Estimates, from a fitted model

Columns: ML-estimated lattice thermal conductivity [W/(m K)]; ML-estimated enthalpy of formation ΔH_f [eV/atom]; ML-estimated microhardness [HV]; ML-estimated total thermal conductivity [W/(m K)]; ML-estimated highest optical mode frequency [meV]
P21/c CsGeBiS0.8Te3.2, 0.383, -0.48, 95, 0.36, 40.4
P63/mmc Y2FeI, 3.09, -0.68, 240, 2.3, 27.0
YbMg2P2, 4.67, -1.14, 607, 4.1, 40.0
Cu2EuGeTe4, 1.10, -0.58, 205, 1.4, 27.3
MnCo, 45.7, -0.15, 427, 56, 31.6
Cu0.0085Fe0.0015Sc2TeO2, 6.5, -3.06, 589, 4.6, 68.9
SbFe3HgSe7, 1.31, -0.33, 179, 1.3, 34.5
Cmce Sr3AlP3, 1.84, -1.21, 412, 1.7, 48.2